formula; space group; method; 12 component of the elastic stiffness tensor in Voigt notation [GPa]
Ra4Y2Cu5BO14; Cmmm; ML-r2SCAN+U; 92
RuSi6; Fm-3m; ML-r2SCAN meta-GGA; 101
CuInGa; P4/nmm; ML-r2SCAN meta-GGA; 49
Y4Co3Ir; Pmmm; ML-r2SCAN meta-GGA; 51
Ca2ZnSn3; Cm; ML-r2SCAN meta-GGA; 37
La7Hf3C2; I4/mmm; ML-r2SCAN+rVV10; 30
Sn6Te2ON3; C2/m; ML-r2SCAN meta-GGA; 41
CrMnGe; Fdd2; ML-r2SCAN meta-GGA; 39
Rb2ZrGe2O7; C2/c; ML-r2SCAN meta-GGA; 47
RbLaZnTe3; Cmcm; ML-r2SCAN+rVV10; 13
YRh; Pm-3m; ML-r2SCAN meta-GGA; 91
Ho4Tm8Hg6B3Te3; R-3m; ML-r2SCAN+rVV10; 46